# Machine-learning estimates for known or invented materials

| compound | symmetry | method | remark | result |
|---|---|---|---|---|
| WSe₃O₉ | P4/mcc, No. 124 | ML-DFT-r2SCAN | - | bulk modulus 31.4 GPa |
| Ca₂SnO₄(101) [Pbam]/ZnGa₂O₄(100) [Fd3̄m] heterojunction | - | ML-r2SCAN+rVV10 with HSE06 band edges | - | band offset VBM(film) − VBM(substrate) 0.65 eV |
| Hf₃BiMoPt₃Au₂ | P1, No. 1 | ML-DFT-r2SCAN | - | Drude plasma frequency 2.52 eV |
| a-(Al₂O₃)₀.₆₆₇(PbO)₀.₃₁₇(ZrO₂)₀.₀₁₇ | - | ML-r2SCAN+rVV10 | a learned potential made the glass | E-modulus 100 GPa |
| Ca₂SnSiO₄Br₂ | P1̄, No. 2 | ML-DFT-HSE06 | - | predicted band-gap energy 4.61 eV |
| amorphous SiO2/HfO2 with an oxide layer of 50% Pb and 50% Li | - | ML-DFT-r2SCAN | a learned potential made the glass; this method failed a lab check; the HfO2 is largely crystalline | gate threshold voltage shift -1.012 V |
| amorphous Hf54Ni27Al19 oxide | - | ML-DFT-r2SCAN | a learned potential made the glass | dielectric constant κ (static) 16.3 |
| Ni₂Sb₂O₇ | Cm, No. 8 | ML-r2SCAN+U | - | ΔEf -1.44 eV/atom |